A fitted model's guesses for known or invented materials (not first-principles results)

ordered Ba0.5Sr0.5Cu2(013) surface (space group Immm)
functional: ML-r2SCAN+rVV10
surface energy: 0.80 J/m2

LiNdCl4 (space group I41/a)
functional: ML-r2SCAN+rVV10
bulk modulus: 43.6 GPa

GaAs0.4375Sb0.5625/In0.8125Ga0.1875P interface on InP(001)
functional: ML-HSE06 with spin–orbit coupling
remark: this method failed a lab check
hole barrier from the first layer into the second: 0.81 eV

Nd5Ti2Fe5Co24 (space group P4/m)
functional: ML-r2SCAN
formation energy: -0.07 eV/atom

Tl2Pt5S6 (space group P21/c), (111) surface
functional: ML-r2SCAN
ionization energy: 5.13 eV

NaCrP2S7 (space group C2)
functional: ML-r2SCAN
mean lattice thermal conductivity with one isotope of each element at 300 K by the Boltzmann equation in r2SCAN: 0.78 W/(m K)

Ag(001) on Sc2O3(110) (bixbyite structure)
functional: ML-r2SCAN+rVV10 with HSE06 band edges
electron barrier: 2.45 eV

ScHf3N5 (space group Cm)
functional: ML-r2SCAN
remark: without LO-TO splitting
highest zone-center phonon frequency: 725 cm-1

Rb2Zn2Mg2Si3O11 (space group Imma)
functional: ML-r2SCAN
static dielectric constant: 7.7

CuGeAsS (space group R3m)
functional: ML-HSE06
static dielectric constant: 12.7

ZrSiO4 (space group I41/a), (001) surface, from the bulk band edges
functional: ML-r2SCAN
ionization energy: 7.93 eV

Ba2SrZr2ScO9 (space group C2/m)
functional: ML-r2SCAN
predicted band gap: 0.00 eV

Al0.94La0.06O1.245N0.17 glass
functional: ML-r2SCAN
remark: a learned potential made the glass
formation energy: -2.90 eV/atom

Zr3Ti2Bi4 (space group C2/m)
functional: ML-r2SCAN
predicted band gap: 0.00 eV

Ca3WO6 (space group P21/c), Ca and W on each other's sites, charge: 0
functional: ML-r2SCAN
energy to exchange two nearby atoms: 4.44 eV

ZnS0.3125Te0.6875/Ge on Ge(110)
functional: ML-HSE06 with spin–orbit coupling
remark: this method failed a lab check
electron barrier from the first layer into the second: -0.36 eV